Properties predicted by machine learning for real and hypothetical materials (not first-principles results)

ordered CsBa0.5Ca0.5CoN2 in #12
functional: ML-r2SCAN
bulk modulus: 42.4 GPa

a-Se0.92Si0.08
functional: ML-r2SCAN+rVV10
remark: a learned potential made the glass
Young's modulus: 11.4 GPa

Pb(001) on BeAl2O4(100) (olivine structure)
functional: ML-r2SCAN+rVV10 with HSE06 band edges
electron barrier: 4.98 eV

Si3Te2Se in P-3m1, (0001) surface
functional: ML-r2SCAN+rVV10
surface energy: 0.25 J/m²

CuAu7Ga2 in #139
functional: ML-r2SCAN
bulk modulus: 127 GPa

Pm5HgB8 in #187
functional: ML-PBEsol
resistivity at 300 K: 75 μΩ cm

Zr3Mn4Si4 in #71
functional: ML-r2SCAN
predicted band gap: 0.00 eV

(0001)-oriented SrRh2Sb surface in #166
functional: ML-r2SCAN
surface energy: 0.86 J/m²

Ag6Mo10O33 in #2, Cl_O defect
functional: ML-r2SCAN with HSE06 band edges
remark: further charges may be stable
transition level above valence band (0/-1): 2.76 eV

BaZnO2(0001)/cubic ZnS(110) heterojunction
functional: ML-r2SCAN+rVV10 with HSE06 band edges
valence offset (film less substrate): -0.35 eV

Ni8Ag7 in #160
functional: ML-r2SCAN+rVV10
formation energy: 0.17 eV per atom

monolayer HfS2 on CuZn(110)
functional: ML-r2SCAN+rVV10 with HSE06 band edges
remark: this method failed a lab check
electron barrier: 0.28 eV

KPb3Br7 in #12
functional: ML-r2SCAN+rVV10
mean electron effective mass: 0.63 electron masses

titania in #14, oxygen diffusion via vacancies, ion charge: -2, path: the easiest
functional: ML-r2SCAN+U on a learned potential's paths
migration barrier: 0.88 eV

TaPtCuZn in #194
functional: ML-r2SCAN
bulk modulus: 204 GPa

Sr2LaAlO5 in #46, V_Al[0] defect, Al-rich conditions
functional: ML-r2SCAN
formation energy: 10.46 eV

(10-10)-oriented Nb3Pd4 surface in #148
functional: ML-r2SCAN+rVV10
work function: 4.46 eV

RaOs(PO4)2 in #15
functional: ML-r2SCAN
bulk modulus: 66 GPa

ordered PaAl0.5Ga0.5Pb2O6 in #8
functional: ML-r2SCAN and PBEsol
electronic permittivity: 6.17

CuAl2-type Ta2B(101) covered by Nb(110)
functional: ML-r2SCAN+rVV10
remark: this method failed a lab check
work of separation: 4.64 J/m²

fluorite-type ThO2(111) covered by CuAu(101)
functional: ML-r2SCAN+rVV10 with HSE06 band edges
electron barrier: 2.87 eV

a-SiO2/(Na,Tc)Ox/a-HfO2 (Na:Tc = 75:25 in the interlayer)
functional: ML-r2SCAN
remark: a learned potential made the glass; this method failed a lab check; the HfO2 is largely crystalline
threshold shift: -1.316 V

(10-11)-oriented RaIrF6 surface in #148
functional: ML-r2SCAN
surface energy: 0.39 J/m²

La3Sc3CO3 in #163
functional: ML-r2SCAN
predicted band gap: 0.00 eV

amorphous W0.67Mo0.33 alloy
functional: ML-r2SCAN
remark: a learned potential made the glass
density: 15.82 g/cm³

ordered Na0.5Li0.5CaFeF6 in #2
functional: ML-r2SCAN+U
remark: without LO-TO splitting
highest zone-center phonon frequency: 577 cm⁻¹

zirconium in #194, dilute limit of Ru doping
functional: ML-r2SCAN
heat of solution from its element: 0.43 eV

Rb6Ta4S25 in #15
functional: ML-r2SCAN+rVV10
bulk modulus: 18.3 GPa

interface of SrSnO3 with SrTiO3 on a (001) LaAl0.75Sc0.25O3 substrate
functional: an ML model of a dielectric-dependent hybrid + spin-orbit coupling
remark: this method failed a lab check
hole barrier from the first layer into the second: -0.96 eV

C12H18N2Zn in #2, V_N[0] defect, N-rich conditions
functional: ML-r2SCAN
formation energy: 1.72 eV

Zr2TaCoP2 in #1
functional: ML-SCAN
formation energy: -1.12 eV per atom

Sc5Hf in #12
functional: ML-r2SCAN
shear modulus: 36.5 GPa